# Properties predicted by machine learning for real and hypothetical materials (not first-principles results)

We ran ML-DFT (r2SCAN) on AsIrS(100) [Pbca] and found that its adsorption energy of O by r2SCAN is 1.11 eV.
When the (20-23) surface of AgGe2Te3Se3 [P63/mmc] is calculated with an ML model of the study of adsorption in HSE06+D4 (starting from r²SCAN+rVV10's structures), the adsorption energy of H by HSE06+D4 is -0.13 eV.
We ran an ML model of the study of adsorption in HSE06+D4 (starting from r²SCAN+rVV10's structures) on AlAs₃Sn₂(010) [Pmn2₁] and found that its adsorption energy of O by HSE06+D4 is 1.20 eV.
We ran an ML model of the study of adsorption in HSE06 (starting from r²SCAN's structures) on Ga₃In₂P₃S₃(010) [Pmm2] and found that its adsorption energy of CO by HSE06 is -0.33 eV.